Machine-learning estimates for real and hypothetical materials (not calculations)

We ran ML-r²SCAN+rVV10 on GaSe2F (P3m1, #156) and found that its me* in the ab plane is 0.27 m_0.

We ran ML-r²SCAN on K2CaGe2O5(CO3) (P6322) and found that its me* in the ab plane is 0.5 m_0.

When BaCdMn2O6 (P63/mmc) is calculated with ML-r²SCAN+U, the me* in the ab plane is 2.1 m_0.

We ran ML-r²SCAN+rVV10 on Mg4ZnSe5 (R3m, #160) and found that its me* in the ab plane is 0.19 m_0.